| Compound | Space group | System | Method | Remark | Result |
|---|---|---|---|---|---|
| Hf2Pd5Pt5 | C2/m | (311) surface | ML-RPBE | - | RPBE adsorption energy of OH -0.69 eV |
| (001)-oriented SnRhK surface | No. 129 | - | ML-RPBE | - | RPBE adsorption energy of CO -0.24 eV |
| Hf2Zr9Ti2N14 | Fm-3m | - | ML-r2SCAN | - | free-carrier plasma frequency 6.27 eV |
| Ga3MgSc | No. 62 | - | ML-r2SCAN, from the Fermi surface | - | average Drude plasma frequency 4.08 eV |
| (211)-oriented NiN3O9 surface | No. 46 | - | ML-r2SCAN | - | work function φ 6.79 eV |
| amorphous Ag36Si33Zn22Zr9 oxide | - | - | ML-r2SCAN+rVV10 | a learned potential made the glass | Young's modulus E 72 GPa |
| CaPdPt2Si2 | P-3m1 | - | ML-r2SCAN | - | modulus of elasticity in shear 45.6 GPa |
| (2-1-13)-oriented ZrSc2MnS6 surface | No. 146 | from the bulk band edges | ML-HSE06 | - | ionization potential (IP) 6.57 eV |
| CuZn2Li2Ba4Sb5 | No. 194 | - | ML-r2SCAN+rVV10 | - | formation energy from the elements -0.94 eV atom⁻¹ |
| PdPtV6 | No. 200 | - | ML-r2SCAN | - | free-carrier plasma frequency 2.36 eV |
| glassy Ga20Ge29Se17Te34 | - | - | ML-r2SCAN+rVV10 | a learned potential made the glass | Young's modulus E 32.4 GPa |
| KNbF6 | Fm-3m | (331) surface | ML-r2SCAN | - | ionization potential (IP) 9.81 eV |
| Co2RhTe4 | Fd-3m | - | ML-r2SCAN | - | modulus of elasticity in shear 40.0 GPa |
| InY4N2Se | No. 187 | - | ML-r2SCAN | - | modulus of elasticity in shear 66 GPa |
| W2Fe5KO11 | No. 2 | - | ML-r2SCAN+U | - | m_h* 15.9 m0 |
| hexagonal YSi2(10-10)/rhombohedral NiCl2(0001) interface | - | - | ML-r2SCAN+rVV10 | this method failed a lab check | work of separation per unit area 0.29 J/m2 |
| MgBa2S3 | No. 62 | - | ML-r2SCAN+rVV10 and HSE06 | - | static relative permittivity 11.0 |
| Cu3FrS2 | No. 164 | - | ML-r2SCAN+rVV10 | - | m_h* 0.85 m0 |
| Na4GeO3 | No. 9 | - | ML-r2SCAN | - | m_e* 1.49 m0 |
| BaSrC | Pnma | - | ML-r2SCAN | - | formation energy from the elements 0.09 eV atom⁻¹ |
| W4Ru45Ir4Ni10Co10Ca | No. 8 | - | ML-r2SCAN | - | bulk modulus K 282 GPa |
| cubic ZrO2(110)/hexagonal CdSe(11-20) interface | - | - | ML-r2SCAN+rVV10 | this method failed a lab check | work of separation per unit area 0.67 J/m2 |
| AlN/In0.125Al0.375Ga0.5N, pseudomorphic on GaN(0001) | - | - | ML-HSE06+SOC | this method failed a lab check | valence band offset E_v(first layer) − E_v(second layer) -0.42 eV |
| tetragonal BaO2(001)/tetragonal CuAlTe2(110) interface | - | - | ML-r2SCAN+rVV10 | this method failed a lab check | work of separation per unit area 0.53 J/m2 |
| stannite-type SnCoCu2S4 | - | migration of the copper interstitial, ion charge: 1, path: the easiest | ML-HSE06 on a learned potential's paths | - | migration energy 0.20 eV |
| Cu2ZrS3 | P21/m | - | ML-r2SCAN+rVV10 | - | m_e* 0.92 m0 |
| P4/mmm TiAl(110) on P-3m1 SrMg2As2(10-11), fit 4 | - | - | ML-r2SCAN+rVV10 with HSE06 band edges | this method failed a lab check | Schottky barrier Φ_n 0.58 eV |
| glassy Ge32Se11Si10Te47 | - | - | an ML model of a learned potential | - | density ρ 4.84 g/cm3 |
| As | P63/mmc | As migration by the vacancy mechanism, path: the easiest | ML-r2SCAN on a learned potential's paths | - | migration energy 0.45 eV |
| Sc3ZnSb2 | Cmcm | - | ML-r2SCAN | - | formation energy from the elements -0.85 eV atom⁻¹ |
| glassy P0.82Mg0.18O2.23 | - | - | ML-r2SCAN with HSE06's shift | a learned potential made the glass; this method failed a lab check | predicted Tauc gap 7.43 eV |
| AlNa2B2 | No. 65 | Al–Na antisite pair, charge: 0 | ML-r2SCAN | - | antisite pair formation energy (nearby sites) 1.98 eV |